Sc₂MgRh₄In (R3, no. 146) by ML-r2SCAN meta-GGA => resistivity ρ at 300 K 10 μΩ·cm
HfCoNiSi₂ (I4̄m2, no. 119) by ML-r2SCAN meta-GGA => resistivity ρ at 300 K 14 μΩ·cm
V₃InGa₆Bi₂ (P4/mmm, no. 123) by ML-r2SCAN meta-GGA => resistivity ρ at 300 K 49 μΩ·cm
Zn₁₉Fe₃Sn₁₅ (Cm, no. 8) by ML-DFT (PBEsol) => resistivity ρ at 300 K 78 μΩ·cm
Y₃InTe₂ (Immm, no. 71) by ML-PBEsol+SOC => resistivity ρ at 300 K 30 μΩ·cm
Yb₂CdGe₂ (P4/mbm, no. 127) by ML-r2SCAN meta-GGA => resistivity ρ at 300 K 32 μΩ·cm
Ru₃PdGa₄ (Pmmm, no. 47) by ML-DFT (PBEsol) => resistivity ρ at 300 K 8 μΩ·cm
ordered Ta₀.₂Nb₀.₈O (Immm, no. 71) by ML-r2SCAN meta-GGA => resistivity ρ at 300 K 34 μΩ·cm
LaRu₂Si₂ (Fddd, no. 70) by ML-r2SCAN meta-GGA => resistivity ρ at 300 K 45 μΩ·cm
BaAg₃Pd₂ (P6/mmm, no. 191) by ML-DFT (PBEsol) => resistivity ρ at 300 K 9 μΩ·cm
yttrium trialuminide (P6₃/mmc, no. 194) by ML-r2SCAN meta-GGA => resistivity ρ at 300 K 15 μΩ·cm
Ni₃Bi₂Se₂ (P2₁3, no. 198) by ML-r2SCAN meta-GGA => resistivity ρ at 300 K 50 μΩ·cm
Y₂Fe₁₇N₃ (Cmme, no. 67) by ML-r2SCAN meta-GGA => resistivity ρ at 300 K 67 μΩ·cm
CaRuSi (P4/nmm, no. 129) by ML-r2SCAN meta-GGA => resistivity ρ at 300 K 39 μΩ·cm
Au4Y3 (I4/mmm) by ML-DFT (PBEsol) => resistivity ρ at 300 K 21 μΩ·cm
Ti2AlC (R-3m) by ML-r2SCAN meta-GGA => resistivity ρ at 300 K 14 μΩ·cm